| formula | theory | remark | electron barrier [eV] |
|---|---|---|---|
| I4/mmm TiAl3(112) on P63/mmc BN(0001) | ML-r2SCAN+rVV10 with HSE06 band edges | this method failed a lab check | 2.68 |
| cubic iridium(111)/tetragonal Ba2OTe(001) contact | ML-r2SCAN+rVV10 with HSE06 band edges | this method failed a lab check | 0.45 |
| P-3m1 Ti2O(10-10) on Pm-3m BaSnO3(100) | ML-r2SCAN+rVV10 with HSE06 band edges | this method failed a lab check | -0.81 |
| hexagonal NdGa2(10-12)/tetragonal germanium dioxide (100) contact | ML-r2SCAN+rVV10 with HSE06 band edges | this method failed a lab check; 4f levels left out | -0.13 |
| I4/mmm Hf3Te2(001) on Pmn21 Te2SO7(010) | ML-r2SCAN+rVV10 with HSE06 band edges | this method failed a lab check | 0.45 |
| A15 tungsten(111)/cubic beryllium sulfide (100) contact | ML-r2SCAN+rVV10 with HSE06 band edges | this method failed a lab check | 1.70 |
| face-centered cubic gold(110)/3R-CuCrO2(1-102) contact | ML-r2SCAN+rVV10 with HSE06 band edges | this method failed a lab check | 1.92 |
| tetragonal PdHg(101)/cubic cesium fluoride (110) contact | ML-r2SCAN+rVV10 with HSE06 band edges | this method failed a lab check | 3.53 |
| cubic scandium trialuminide (111)/orthorhombic K2PtS2(011) contact | ML-r2SCAN+rVV10 with HSE06 band edges | this method failed a lab check | 0.69 |
| body-centered cubic niobium(110)/monoclinic scandium disilicate (010) contact | ML-r2SCAN+rVV10 with HSE06 band edges | this method failed a lab check | 1.64 |
| C2/m CuAl(001) on P-4m2 InGaSb2(001) [zincblende (100)] | ML-r2SCAN+rVV10 with HSE06 band edges | this method failed a lab check | 0.09 |
| orthorhombic Ta5B6(111)/hexagonal gallium nitride (0001)A contact | ML-r2SCAN+rVV10 with HSE06 band edges | this method failed a lab check | 1.14 |
| rhombohedral arsenic(0001)/tetragonal bismuth oxytelluride (112) contact | ML-r2SCAN+rVV10 with HSE06 band edges | this method failed a lab check | -0.21 |
| hexagonal zirconium diboride (11-20)/tetragonal tin(IV) fluoride (001) contact | ML-r2SCAN+rVV10 with HSE06 band edges | this method failed a lab check | 0.10 |
| cubic niobium nitride (100)/orthorhombic perovskite gadolinium orthogallate (100) contact | ML-r2SCAN+rVV10 with HSE06 band edges | this method failed a lab check; 4f levels left out | 1.55 |
| face-centered cubic rhodium(100)/rhombohedral KNdTe2(10-14) contact | ML-r2SCAN+rVV10 with HSE06 band edges | this method failed a lab check; 4f levels left out | 0.51 |
| hexagonal tantalum disilicide (10-10)/orthorhombic BaSiN2(010) contact | ML-r2SCAN+rVV10 with HSE06 band edges | this method failed a lab check | 2.07 |
| hexagonal zirconium diboride (0001)/rhombohedral thallium bismuth telluride (0001) contact | ML-r2SCAN+rVV10 with HSE06 band edges | this method failed a lab check | -0.43 |
| face-centered cubic palladium(100)/cubic lithium selenide (111) contact | ML-r2SCAN+rVV10 with HSE06 band edges | this method failed a lab check | 1.40 |
| Pm-3m Ba3SnO(100) on R-3m Th3N4(0001) | ML-r2SCAN+rVV10 with HSE06 band edges | this method failed a lab check | 0.64 |
| cubic vanadium nitride (100)/β-TeO3(0001) contact | ML-r2SCAN+rVV10 with HSE06 band edges | this method failed a lab check | -0.11 |
| Pm-3m TiRe(111) on P63/m Ba4Ta2O9(0001) | ML-r2SCAN+rVV10 with HSE06 band edges | this method failed a lab check | 1.44 |
| trigonal silver subfluoride (10-10)/orthorhombic lanthanum ferrite (100) contact | ML-r2SCAN+rVV10 with HSE06 band edges | this method failed a lab check | 2.27 |
| cubic iridium(100)/pyrochlore-type lanthanum zirconate (110) contact | ML-r2SCAN+rVV10 with HSE06 band edges | this method failed a lab check | 2.58 |